# Approximate values from a learned model for possibly hypothetical materials (not simulated directly)

| crystal | theory | remark | ideal work of separation [J m-2] |
|---|---|---|---|
| R3m MoS2(0001) on Pnma BaCl2(100) | ML-r²SCAN+rVV10 | this method failed a lab check | 0.21 |